Neural-network predictions (not simulated directly):

## magnesium molybdate (MgMoO4) (space group Cmcm)
ML-HSE06 results
birefringence δ: 0.045

## Ba4CaPd2MoO12 (space group R3m)
ML-HSE06 results
birefringence δ: 0.157

## CuSF4 (space group C2/m)
ML-r2SCAN and HSE06 results
birefringence δ: 0.322

## HgAl2Te4 (space group Pmn2_1)
ML-HSE06, of the electrons alone, at long wavelengths results
birefringence δ: 0.079

## FrRbPtI6 (space group Fm-3m)
ML-r2SCAN and r2SCAN+rVV10 results
birefringence δ: 0.000

## PdHfO4 (space group Cmmm)
ML-r2SCAN results
birefringence δ: 0.437

## BaGeOF4 (space group Pca2_1)
ML-HSE06, of the electrons alone, at long wavelengths results
birefringence δ: 0.032

## ZnGaAlSe4 (space group I-4)
ML-HSE06 results
birefringence δ: 0.013

## HLuO2 (space group P2_1)
ML-r2SCAN, of the electrons alone, at long wavelengths results
birefringence δ: 0.041

## Ta2W2O11 (space group C2)
ML-HSE06 results
birefringence δ: 0.142

## MgP (space group P42/mnm)
ML-r2SCAN results
birefringence δ: 0.141

## RaSb2O4 (space group C2/m)
ML-HSE06 results
birefringence δ: 0.210

## BaCa3Mn4O12 (space group P-3m1)
ML-HSE06, on the structure from r2SCAN+U, of the electrons alone, at long wavelengths results
birefringence δ: 0.144

## Na6MoN4 (space group P4_2/nmc)
ML-r2SCAN results
birefringence δ: 0.061

## ZrV3O9 (space group Cc)
ML-HSE06 results
birefringence δ: 0.067

## CaFe2Se3 (space group Cmcm)
ML-HSE06 results
birefringence δ: 0.594